Estimates, from a fitted model

# ML-estimated melting point [K]; ML-estimated bulk modulus [GPa]; ML-estimated linear expansion coefficient [10⁻⁶/K]; ML-estimated Young's modulus [GPa]; ML-estimated volume per atom [Å³]
TlBi: 464 37.5 24.7 26.9 30
K2SnI6 (space group Fm-3m): 685 11.5 38.3 12.7 42
MoBr5: 505 11.2 32.3 16.7 30
ZrBi3 (space group P4/mmm): 1073 58 15.3 56 28
SbF5 (space group P63/mmc): 350 13.2 26.5 31.6 15.2
KNa2FeF6: 1013 42.0 22.1 52 14.3
K3TbI6: 898 11.3 35.1 14.5 44
ZrPt2: 2203 199 9.0 177 17.0